Estimated by a model fitted to DFT

When the Be_Al-Mg_Al complex in theta-Al2O3 (C2/m) is calculated with ML-estimated HSE06 (remark: shallow levels aren't counted), the 0/-1 thermodynamic level (from VBM) is 1.01 eV.

We ran ML-estimated HSE06 on C on O's site next to Cl on O's site in bixbyite Y2O3 (remark: shallow levels aren't counted) and found that its thermodynamic +5/+3 level above the valence band is 2.41 eV.

When Re on Si's site next to Si on C's site in 4H-SiC is calculated with ML-predicted HSE06 (remark: shallow levels aren't counted), the thermodynamic charge transition level (+1/0) from the valence band is 1.99 eV.

When interstitial F next to interstitial Li in alpha-quartz SiO2 (P3221) is calculated with estimated HSE06 (remark: shallow levels aren't counted), the transition level above valence band (+1/0) is 0.77 eV.

When molybdenum on the gallium site beside molybdenum in place of one gallium atom in β-Ga2O3 is calculated with ML-predicted HSE06 (remark: shallow levels aren't counted), the ε(+3/+2) − E_V is 1.71 eV.

We ran ML-predicted HSE06 on the first-neighbour pair formed by Sr at a site normally held by B and the Mg-on-B substitution in h-BN (P63/mmc) (remark: shallow levels aren't counted) and found that its energy of the -1/-2 transition above the valence band top is 3.67 eV.

When a cobalt atom at an interstitial site beside a vacancy on the aluminum site in rhombohedral LaAlO3 is calculated with ML-estimated HSE06 (remark: shallow levels aren't counted), the -2/-3 level relative to the VBM is 4.93 eV.

We ran ML-estimated HSE06 on a nearest-neighbor pair of a La_Be substitution and fluorine on the oxygen site in wurtzite BeO (remark: shallow levels aren't counted) and found that its thermodynamic charge transition level (-2/-3) from the valence band is 9.43 eV.

We ran ML-predicted HSE06 on Mo on Hf's site next to interstitial vanadium (V, which isn't a vacancy) in monoclinic HfO2 (P21/c) (remark: shallow levels aren't counted) and found that its transition level ε(-1/-2) measured from the VBM is 5.07 eV.

When the N_O-Na_Zr pair in monoclinic ZrO2 (P21/c) is calculated with estimated HSE06 (remark: shallow levels aren't counted), the E(-2/-4) − E_VBM is 2.83 eV.

We ran ML-predicted HSE06 on a phosphorus atom occupying a gallium site next to a Si_N substitution in wurtzite GaN (P63mc) (remark: shallow levels aren't counted) and found that its (+2/+1) level measured from the valence band maximum is 0.44 eV.

When one Sn atom in place of a host Al atom immediately neighbouring the Mn_Al substitutional defect in wurtzite AlN (P63mc) is calculated with surrogate HSE06 (remark: shallow levels aren't counted), the ε(+1/0) above the valence band maximum is 1.78 eV.

We ran ML-HSE06 on Sc at a site normally held by Mg directly beside interstitial Li in MgO (Fm-3m) (remark: shallow levels aren't counted) and found that its +2/+1 thermodynamic level (from VBM) is 5.65 eV.

When Te on Si's site next to interstitial Cr in silicon is calculated with ML-estimated HSE06 (remark: shallow levels aren't counted), the +2/+1 charge-state transition energy above the VBM is 0.47 eV.

When Mg on In's site next to Ta on In's site in bixbyite In2O3 (Ia-3) is calculated with estimated HSE06 (remark: shallow levels aren't counted), the transition level above valence band (+2/+1) is 0.15 eV.

We ran estimated HSE06 on Ti on the Ga sublattice with a single Sc atom replacing Ga as its nearest neighbour in zinc-blende GaAs (F-43m) (remark: shallow levels aren't counted) and found that its transition level above valence band (+1/0) is 0.69 eV.

We ran ML-estimated HSE06 on the B_Cu-Sn_Cu complex in cuprite Cu2O (remark: shallow levels aren't counted) and found that its thermodynamic charge transition level (0/-1) from the valence band is 1.9 eV.

We ran ML-HSE06 on the nearest-neighbour configuration of Zn at an interstitial site and a single Zr atom replacing In in InGaZnO4 (P2/m) (an ordered alloy) (remark: shallow levels aren't counted) and found that its transition level above valence band (+3/+1) is 2.54 eV.

When a single In atom replacing Zr next to the Ba_Zr substitutional defect in Hf0.5Zr0.5O2 in hafnia's polar orthorhombic form, with Hf and Zr in alternate (001) planes is calculated with ML-estimated HSE06 (remark: shallow levels aren't counted), the location of ε(-1/-3) above the valence band edge is 1.84 eV.

When the Ba_In-O_P complex in zinc-blende InP is calculated with ML-estimated HSE06 (remark: shallow levels aren't counted), the transition level above valence band (+1/0) is 0 eV.

We ran ML-predicted HSE06 on a nearest-neighbor pair of an extra, interstitial K atom and an As atom occupying a Se site in zinc-blende ZnSe (F-43m) (remark: shallow levels aren't counted) and found that its energy of the +1/0 transition above the valence band top is 0.13 eV.